Machine-learning estimates for materials that may not exist:

P63/mmc V2AlC(10-10)/I4/mmm Pr2O2Te(103), coincidence cell 2 / ML-r2SCAN+rVV10 with HSE06 band edges (remark: this method failed a lab check; 4f levels left out) / n-type SBH: 0.89 eV
Fm-3m LaBi(100)/F-43m BN(110) / ML-r2SCAN+rVV10 with HSE06 band edges (remark: this method failed a lab check) / n-type SBH: 1.92 eV
I4/mcm Pt3Ge(211) on P213 RuSi(100) / ML-r2SCAN+rVV10 with HSE06 band edges (remark: this method failed a lab check) / n-type SBH: 0.40 eV
Pmmn RuB2(001)/Fm-3m MgO(100) / ML-r2SCAN+rVV10 with HSE06 band edges (remark: this method failed a lab check) / n-type SBH: 3.02 eV
Fm-3m Ni(100)/Pnnm FeAs2(010) / ML-r2SCAN+rVV10 with HSE06 band edges (remark: this method failed a lab check) / n-type SBH: 0.39 eV
Fm-3m ScSe(100)/F-43m GaAs(111)A, coincidence cell 3 / ML-r2SCAN+rVV10 with HSE06 band edges (remark: this method failed a lab check) / n-type SBH: 0.58 eV
Pm-3m ZrIr3(100)/Amm2 BaTiO3(100) / ML-r2SCAN+rVV10 with HSE06 band edges (remark: this method failed a lab check) / n-type SBH: 0.41 eV
P63/mmc Ru(10-10)/Pnma YCuS2(100) / ML-r2SCAN+rVV10 with HSE06 band edges (remark: this method failed a lab check) / n-type SBH: 1.05 eV
Fm-3m DyH2(111)/Pnma NaMgF3(101) / ML-r2SCAN+rVV10 with HSE06 band edges (remark: this method failed a lab check; 4f levels left out) / n-type SBH: 1.98 eV
P4/mmm TiAl(101)/P63mc CdS(11-20) / ML-r2SCAN+rVV10 with HSE06 band edges (remark: this method failed a lab check) / n-type SBH: -0.12 eV
Fm-3m Al(111)/P-1 HfZrO4(101) [baddeleyite (-101)], coincidence cell 3 / ML-r2SCAN+rVV10 with HSE06 band edges (remark: this method failed a lab check) / n-type SBH: 1.06 eV
P42/mnm RuO2(110) on P4/nmm WO3(001) / ML-r2SCAN+rVV10 with HSE06 band edges (remark: this method failed a lab check) / n-type SBH: -0.39 eV